Compound  Symmetry  Theory  g(EF) [per eV per atom]
Hf6Ge6Pd3PtAu2  Cm  ML-r2SCAN  0.317
Pd6TiSc5  Cmmm  ML-r2SCAN  0.71
AlAu3Sr4  Pmm2  ML-r2SCAN  0.654
Sn3InCo2Pd2  Cm  ML-r2SCAN  0.391
Ge2SrSb3  R-3  ML-r2SCAN+rVV10  0.223
Sn2TaMg2Y2La  C2/m  ML-r2SCAN  0.530
Ga2NiFe6  P-62m  ML-r2SCAN  0.511
Pt2Ir2In7AlCa4  Amm2  ML-r2SCAN  0.449